Estimates for ideal, clean interfaces

When the interface between hafnium(0001) and niobium monoboride (010) is calculated with ML-r2SCAN+rVV10 (remark: this method has passed no lab check, and failed one on pairs that react), the work of separation is 4.27 J/m².

When the indium(110)/Co2MnSi(111) interface is calculated with ML-r2SCAN+rVV10, the work of separation is 2.87 J/m².

We ran ML-r2SCAN+rVV10 on the Nb3B4(101)/pentatitanium trisilicide (10-10) interface and found that its work of separation is 4.87 J/m².

We ran ML-r2SCAN+rVV10 on the ZrMo2(110)/lanthanum disilicate (011) interface (remark: this method failed a lab check: work of separation) and found that its work of separation is 1.66 J/m².

We ran ML-r2SCAN+rVV10 on the Ba3In2O6(001)/nickel oxide (100) interface and found that its work of separation is 1.19 J/m².

We ran ML-r2SCAN+rVV10 on the titanium carbide (100)/VTc(100) interface and found that its work of separation is 5.69 J/m².

We ran ML-r2SCAN+rVV10 on the trinickel diselenide (10-11)/hexagonal yttrium disilicide (10-11) interface and found that its work of separation is 1.29 J/m².

We ran ML-r2SCAN+rVV10 on the Ag3Sn(001)/dimolybdenum carbide (101) interface and found that its work of separation is 2.62 J/m².

We ran ML-r2SCAN+rVV10 on the hafnium ditelluride (0001)/Ti5Al2C3(0001) interface and found that its work of separation is 1.89 J/m².

We ran ML-r2SCAN+rVV10 on Pnma ZrPtGe(001) on P63/mmc Er(10-11) and found that its work of separation is 3.63 J/m².

When the tantalum disulfide (0001)/CuPN2(100) interface is calculated with ML-r2SCAN+rVV10 (remark: this method failed a lab check: work of separation), the work of separation is 0.74 J/m².

When P6/mmm BaAg5(10-10) on Fm-3m Ag(110) is calculated with ML-r2SCAN+rVV10, the work of separation is 1.96 J/m².

We ran ML-r2SCAN+rVV10 on the MgO2H2(0001)/indium antimonide (111)A interface and found that its work of separation is 0.3 J/m².

When Pm-3m Sr3SnO(100) on P42/mnm TaO2(100) is calculated with ML-r2SCAN+rVV10, the work of separation is 1.62 J/m².

We ran ML-r2SCAN+rVV10 on P-31m Ta2N(0001) on Pm-3m MgAu(111) and found that its work of separation is 3.21 J/m².

When the SrHg(110)/monoclinic molybdenum ditelluride (001) interface is calculated with ML-r2SCAN+rVV10, the work of separation is 1.08 J/m².